Learned estimates of DFT results for real and hypothetical materials:

Calculations on ZnMg2SeS2 (010) [#36] with ML-DFT (r2SCAN) yield an estimated band gap at the surface of 3.28 eV. With ML-DFT (r2SCAN), we obtain for a (0001) slab of calcium iron oxide (CaFeO3) [#148] an estimated band gap at the surface of 0.75 eV. Calculations on a (100) slab of thulium tin oxide (Tm2SnO4) [#227] with ML-r²SCAN+U (remark: 4f levels left out) yield an estimated band gap at the surface of 1.77 eV. With ML-r²SCAN+U, we obtain for the (10-10) surface of CsAs(SO4)2 [P-3] an estimated band gap at the surface of 4.55 eV. With ML-DFT (r2SCAN), we obtain for the (011) surface of NAuF5 [P-1] an estimated band gap at the surface of 0.85 eV. Calculations on a (331) slab of sodium zirconium chloride (Na2ZrCl6) [#225] with ML-r²SCAN+rVV10 yield an estimated band gap at the surface of 3.82 eV. Calculations on a (21-30) slab of barium zinc vanadium oxide (Ba3ZnV2O9) [#186] with ML-DFT (r2SCAN) yield an estimated band gap at the surface of 2.75 eV. Calculations on BAs (10-10) [#186] with ML-DFT (r2SCAN) yield an estimated band gap at the surface of 0.44 eV. Calculations on a (10-11) slab of strontium magnesium molybdenum oxide (SrMg2Mo3O12) [#167] with ML-DFT (r2SCAN) yield an estimated band gap at the surface of 3.95 eV. With ML-DFT (r2SCAN), we obtain for the (001) surface of Sr2Ge [Pnma] an estimated band gap at the surface of 0.34 eV. Calculations on a (100) slab of magnesium molybdenum oxide (MgMo3O4) [#2] with ML-DFT (r2SCAN) yield an estimated band gap at the surface of 0.72 eV. Calculations on Ag8CuPu3Te3Br24 (210) [#33] with ML-r²SCAN+rVV10 yield an estimated band gap at the surface of 0.48 eV. Calculations on ordered In0.875Ga0.125As (100) [#216] with ML-r²SCAN+rVV10 yield an estimated band gap at the surface of 0.14 eV. Calculations on the (01-1) surface of Li2SrCr2Se5 [P-1] with ML-DFT (r2SCAN) yield an estimated band gap at the surface of 0.61 eV. With ML-DFT (r2SCAN), we obtain for PdGeF6 (01-12) [#148] an estimated band gap at the surface of 1.89 eV. With ML-DFT (r2SCAN), we obtain for ThOF (102) [#129] an estimated band gap at the surface of 0.98 eV.